formula & symmetry & case & theory & result \\
\hline
SrH2 & Pnma, orthorhombic & at 300 K & ML-r²SCAN & isotope-pure lattice thermal conductivity (LTC) 9.3 W m-1 K-1 \\
UPb2K2S6 & C2/m, monoclinic & at 300 K & ML-r2SCAN+rVV10 & isotope-pure lattice thermal conductivity (LTC) 1.17 W m-1 K-1 \\
Hf7Ca4SrTe12O7 & P3m1, trigonal & - & ML-r2SCAN+D4 & directionally averaged lattice thermal conductivity κ_l at 300 K for a monoisotopic composition (Peierls–Boltzmann equation, r2SCAN) 2.84 W m-1 K-1 \\
RbGaP2 & P21 & temperature: 300 & ML-r²SCAN & directionally averaged lattice thermal conductivity κ_l at 300 K for a monoisotopic composition (Peierls–Boltzmann equation, r2SCAN) 2.10 W m-1 K-1 \\
CoBaO2Br & Cmcm, orthorhombic & at 300 K & ML-r2SCAN+U & isotope-pure lattice thermal conductivity (LTC) 5.2 W m-1 K-1 \\
Pa2Pd2PbS6 & P-1, triclinic & at 300 K & ML-r²SCAN & isotope-pure lattice thermal conductivity (LTC) 0.97 W m-1 K-1 \\
Al2RuTi & F-43m, cubic & at 300 K & ML-r²SCAN & isotope-pure lattice thermal conductivity (LTC) 10.2 W m-1 K-1 \\
TiScMnO5 & P21/m, monoclinic & at 300 K & ML-r2SCAN+U & isotope-pure lattice thermal conductivity (LTC) 5.5 W m-1 K-1 \\
UCuTlS3 & Cmcm, orthorhombic & - & ML-r²SCAN & directionally averaged lattice thermal conductivity κ_l at 300 K for a monoisotopic composition (Peierls–Boltzmann equation, r2SCAN) 1.25 W m-1 K-1 \\
Pb3Ag5ZnO8F12 & P21/c, monoclinic & at 300 K & ML-r²SCAN & isotope-pure lattice thermal conductivity (LTC) 1.33 W m-1 K-1 \\
Y3LaS6 & P21/m, monoclinic & temperature: 300 & ML-r2SCAN+rVV10 & directionally averaged lattice thermal conductivity κ_l at 300 K for a monoisotopic composition (Peierls–Boltzmann equation, r2SCAN) 3.7 W m-1 K-1 \\
Ga6Mg2Te9Se3 & Cc, monoclinic & at 300 K & ML-r2SCAN+rVV10 & isotope-pure lattice thermal conductivity (LTC) 2.33 W m-1 K-1 \\
Co7Ga7Sr21O43 & R32, rhombohedral & at 300 K & ML-r2SCAN+U & isotope-pure lattice thermal conductivity (LTC) 2.18 W m-1 K-1 \\
AcScGeO5 & C2/c & - & ML-r²SCAN & directionally averaged lattice thermal conductivity κ_l at 300 K for a monoisotopic composition (Peierls–Boltzmann equation, r2SCAN) 3.5 W m-1 K-1 \\
Sn2Na3GeP3 & P31m, trigonal & at 300 K & ML-r2SCAN+rVV10 & isotope-pure lattice thermal conductivity (LTC) 2.13 W m-1 K-1 \\
Sr15Al4B6N20 & Pc & at 300 K & ML-r²SCAN & isotope-pure lattice thermal conductivity (LTC) 1.40 W m-1 K-1 \\
CrGeSe3 & R-3, rhombohedral & at 300 K & ML-r2SCAN+rVV10 & isotope-pure lattice thermal conductivity (LTC) 14.5 W m-1 K-1 \\
Co3Cs2Se4 & Pbcn, orthorhombic & - & ML-r2SCAN+rVV10 & directionally averaged lattice thermal conductivity κ_l at 300 K for a monoisotopic composition (Peierls–Boltzmann equation, r2SCAN) 1.16 W m-1 K-1 \\
YBiFe6B8O24 & P2, monoclinic & at 300 K & ML-r2SCAN+U & isotope-pure lattice thermal conductivity (LTC) 4.1 W m-1 K-1 \\
Ag3AlDy2O6 & P-1, triclinic & at 300 K & ML-r²SCAN & isotope-pure lattice thermal conductivity (LTC) 4.9 W m-1 K-1 \\
ScCdIO6 & P-31c, trigonal & at 300 K & ML-r²SCAN & isotope-pure lattice thermal conductivity (LTC) 5.3 W m-1 K-1 \\
InSc3Li4Si8O24 & P2, monoclinic & - & ML-r²SCAN & directionally averaged lattice thermal conductivity κ_l at 300 K for a monoisotopic composition (Peierls–Boltzmann equation, r2SCAN) 3.8 W m-1 K-1 \\
Ba2RaB2O6 & R-3m, rhombohedral & at 300 K & ML-r²SCAN & isotope-pure lattice thermal conductivity (LTC) 1.05 W m-1 K-1 \\
Hg2Cd3BeGe3S12 & P3m1, trigonal & at 300 K & ML-r2SCAN+rVV10 & isotope-pure lattice thermal conductivity (LTC) 1.34 W m-1 K-1 \\